ML estimates for known or invented materials (not simulated directly).

Fm-3m CaF<sub>2</sub>(111)/Fm-3m Xe(110) interface
functional: ML-r²SCAN+rVV10 with HSE06 band edges
conduction offset (film less substrate): 0.86 eV

P21/m ZrS3(001) on P42/nmc ZrO2(001)
functional: ML-r²SCAN+rVV10 with HSE06 band edges
conduction offset (film less substrate): -1.80 eV

F-43m ScAuSn(100) on F-43m GaN(110)
functional: ML-r²SCAN+rVV10 with HSE06 band edges
conduction offset (film less substrate): -0.55 eV

R-3m RbSmS<sub>2</sub>(11-20)/I4/mmm Ca<sub>4</sub>P<sub>2</sub>O(001) interface
functional: ML-r²SCAN+rVV10 with HSE06 band edges
remark: 4f levels left out
conduction offset (film less substrate): -0.39 eV

I-42d SiO<sub>2</sub>(100)/P-3m1 La<sub>2</sub>O<sub>2</sub>S(01-11) interface
functional: ML-r²SCAN+rVV10 with HSE06 band edges
conduction offset (film less substrate): 1.01 eV

P63/mmc WS2(0001) on P-62m CaAgAs(10-10)
functional: ML-r²SCAN+rVV10 with HSE06 band edges
conduction offset (film less substrate): 0.15 eV

Pm-3m KMnF<sub>3</sub>(100)/I4mm Pb<sub>2</sub>ZrTiO<sub>6</sub>(110) [perovskite (100)] interface
functional: ML-r²SCAN+rVV10 with HSE06 band edges
conduction offset (film less substrate): 1.44 eV

P4/nmm WO3(001) on I-42d ZnSnP2(100), fit 2
functional: ML-r²SCAN+rVV10 with HSE06 band edges
conduction offset (film less substrate): -2.14 eV

Fm-3m SrF2(111) on I-42d AgAlTe2(101)
functional: ML-r²SCAN+rVV10 with HSE06 band edges
conduction offset (film less substrate): 2.28 eV

P2<sub>1</sub>/m ZrS<sub>3</sub>(001)/Fd-3m Si(100) interface
functional: ML-r²SCAN+rVV10 with HSE06 band edges
conduction offset (film less substrate): 0.08 eV

tetragonal K2PtCl4(100) grown on perovskite YScO3(100), coincidence cell 2
functional: ML-r²SCAN+rVV10 with HSE06 band edges
conduction offset (film less substrate): -2.83 eV

P3<sub>1</sub>21 Se(10-10)/Cmcm InI(001) interface
functional: ML-r²SCAN+rVV10 with HSE06 band edges
conduction offset (film less substrate): -0.50 eV

F-43m AlP(110)/Fm-3m CaO(100) interface
functional: ML-r²SCAN+rVV10 with HSE06 band edges
conduction offset (film less substrate): -1.45 eV

Pnma Ca<sub>2</sub>SiO<sub>4</sub>(100)/I-42d AgAlTe<sub>2</sub>(110) interface
functional: ML-r²SCAN+rVV10 with HSE06 band edges
conduction offset (film less substrate): 1.71 eV

Fm-3m BaO(100)/C2/c BiVO<sub>4</sub>(110) interface
functional: ML-r²SCAN+rVV10 with HSE06 band edges
conduction offset (film less substrate): 0.97 eV

Fm-3m Ar(100) on Fm-3m NaCl(100)
functional: ML-r²SCAN+rVV10 with HSE06 band edges
conduction offset (film less substrate): 0.38 eV